compound  space group  functional  ε_∞ (r2SCAN)
Mg2CaN2  #164  ML-r2SCAN  5.12